Output of a DFT surrogate for materials that may not exist

ZrPd (space group Cmcm), (001) surface / ML-r2SCAN+rVV10 / work function: 4.0 eV
HgInAl2As3Se (space group Pmm2), temperature: 300 / ML-DFT (r2SCAN) / mean lattice thermal conductivity with one isotope of each element at 300 K by the Boltzmann equation in r2SCAN: 3 W/(m K)
interface between AuW and a-ZrO<sub>2</sub> / ML-DFT (r2SCAN) (remark: a learned potential made the glass) / unrelaxed work of separation: 1.1 J/m²
Pd<sub>5</sub>B<sub>6</sub> (space group No. 65) / ML-DFT (r2SCAN) / resistivity at 300 K: 24 μΩ cm
HfTe<sub>2</sub>/ML InSe contact / ML-r2SCAN+rVV10 with HSE06 band edges (remark: this method failed a lab check) / electron barrier: 0.8 eV
Be3Sr on amorphous HfO2 / ML-DFT (r2SCAN) (remark: a learned potential made the glass; this method failed a lab check) / effective work function: 3.3 eV
Ba<sub>16</sub>Hf<sub>7</sub>SiO<sub>32</sub> (space group No. 123) / ML-PBE0 / formation energy: -3.2 eV per atom
amorphous SiO<sub>2</sub>/HfO<sub>2</sub> with a mixed-oxide dipole layer (50% P, 50% Nb) / ML-DFT (r2SCAN) (remark: a learned potential made the glass; this method failed a lab check; the HfO2 is largely crystalline) / threshold shift: -0.39 V